Output of a DFT surrogate for possibly hypothetical materials (not first-principles results).

## CoLaPt2Sn2Y (C2/m, no. 12)
ML-DFT-r2SCAN results
elastic stiffness C44: 45.7 GPa

## trirutile MgO6Sb2
ML-DFT-r2SCAN results
elastic stiffness C44: 114.2 GPa

## manganese scandium titanium oxide (MnScTiO5) (P2_1, no. 4)
ML-r2SCAN+U results
elastic stiffness C44: 74.9 GPa

## intermetallic Ti3V3Ag2 (R3m, no. 160)
ML-DFT-r2SCAN results
elastic stiffness C44: 48.4 GPa

## Cl2FPr (P6_3/mmc, no. 194)
ML-DFT-r2SCAN results
elastic stiffness C44: 18.6 GPa

## radium silver fluoride (Ra2AgF8) (Immm, no. 71)
ML-DFT-r2SCAN results
elastic stiffness C44: 18.8 GPa

## calcium gold oxide (CaAuO) (P4/nmm, no. 129)
ML-DFT-r2SCAN results
elastic stiffness C44: 15.1 GPa

## Cs2CuGaLi2Se4 (C222, no. 21)
ML-r2SCAN+rVV10 and r2SCAN results
elastic stiffness C44: 15.7 GPa

## intermetallic Ta4AgPd (Cmmm, no. 65)
ML-DFT-r2SCAN results
elastic stiffness C44: 91.0 GPa

## lithium manganese oxide (Li8MnO6) (R-3, no. 148)
ML-DFT-r2SCAN results
elastic stiffness C44: 78.2 GPa

## cadmium yttrium oxide (CdY2O2) (I4/mmm, no. 139)
ML-r2SCAN+rVV10 results
elastic stiffness C44: 11.0 GPa

## magnesium phosphide (MgP2) (P2_1/c, no. 14)
ML-DFT-r2SCAN results
elastic stiffness C44: 28.6 GPa